Estimated by a model fitted to DFT

Re(0001)/Rh2P(111); ML-r²SCAN+rVV10; work of separation per unit area 3.57 J/m²
LaMg(100)/ThO2(111); ML-r²SCAN+rVV10 (remark: this method failed a lab check: work of separation); work of separation per unit area 1 J/m²
ZrTe2(0001)/BaTe2(112); ML-r²SCAN+rVV10 (remark: this method failed a lab check: work of separation); work of separation per unit area 0.37 J/m²
LuPd(110)/Mo3B2(100); ML-r²SCAN+rVV10; work of separation per unit area 3.39 J/m²
Nb2AlC(0001)/WB2(0001); ML-r²SCAN+rVV10; work of separation per unit area 6.52 J/m²
FeNi3(110)/TaN(10-11) [P-6m2]; ML-r²SCAN+rVV10; work of separation per unit area 4.2 J/m²
Hf(10-10)/HfO2(001) [Pbca]; ML-r²SCAN+rVV10 (remark: this method failed a lab check: work of separation); work of separation per unit area 2.76 J/m²
Pnnm CuSe2(001) on I4/mmm In(101); ML-r²SCAN+rVV10; work of separation per unit area 0.96 J/m²
NiS(11-20)/hexagonal MoTe2(0001); ML-r²SCAN+rVV10 (remark: this method failed a lab check: work of separation); work of separation per unit area 0.42 J/m²
I4/mmm Ba4Sb2O(001) on I4/mmm Ca4As2O(001); ML-r²SCAN+rVV10; work of separation per unit area 0.5 J/m²
CrB(021)/TiSi(210); ML-r²SCAN+rVV10; work of separation per unit area 4.51 J/m²
YPd3(110)/BP(110); ML-r²SCAN+rVV10 (remark: this method failed a lab check: work of separation); work of separation per unit area 2.71 J/m²